{"compound": "La7GdO12", "space_group": "P1", "system": "(1-21) surface, from the bulk band edges", "method": "ML-HSE06 hybrid DFT", "VBM depth below vacuum [eV]": 5.49}
{"compound": "Cs4CaZn3F12", "space_group": "R-3m", "method": "ML-r2SCAN meta-GGA", "CBM effective mass [m0]": 0.50}
{"compound": "Ba2Ge2Se5", "space_group": "P21/c", "system": "Va_Se", "method": "ML-r²SCAN+rVV10 with HSE06 band edges", "remark": "further charges may be stable", "(0/1+) defect level above the top of the valence band [eV]": 0.49}
{"compound": "amorphous hafnium lanthanum zirconium phosphorus oxide (La/(Hf+La+Zr+P) = 0.27, Zr/(Hf+La+Zr+P) = 0.15, P/(Hf+La+Zr+P) = 0.14)", "method": "ML-r²SCAN+rVV10", "remark": "a learned potential made the glass", "elastic modulus [GPa]": 104}
{"compound": "Li4GeO4", "space_group": "Cmcm", "system": "Mg_Li, in the growth that favours it most", "method": "ML-r²SCAN with HSE06 band edges", "remark": "further charges may be stable", "formation energy (EF = Eg/2) [eV]": 0.24}
{"compound": "In(101) on PbF2(110) (fluorite structure)", "method": "ML-r²SCAN+rVV10", "remark": "this method failed a lab check", "interface separation energy [J m-2]": 0.37}
{"compound": "Nb4PbO13", "space_group": "C2/m", "method": "ML-r2SCAN meta-GGA", "high-frequency dielectric constant ε∞ (r2SCAN)": 5.37}
{"compound": "Yb3MnZn6Ge2Pd8", "space_group": "R-3m", "system": "(10-11) surface", "method": "ML-r2SCAN meta-GGA", "vacuum work function [eV]": 3.80}
{"compound": "Rb4I3F", "space_group": "Pbcm", "method": "ML-r²SCAN+rVV10", "bulk modulus K [GPa]": 13.9}
{"compound": "Ca2In/c-BN(110) interface", "method": "ML-r²SCAN with HSE06 band edges", "remark": "this method failed a lab check", "electron Schottky barrier [eV]": 2.24}
{"compound": "Sr0.7Zr0.3O1.3–InSb interface", "method": "ML-r²SCAN with hybrid band edges", "remark": "a learned potential made the glass; this method failed a lab check", "conduction band offset (barrier for electrons) [eV]": 2.84}
{"compound": "Ra2UZnRh6", "space_group": "Cmmm", "method": "ML-HSE06 hybrid DFT", "estimated energy band gap [eV]": 0.00}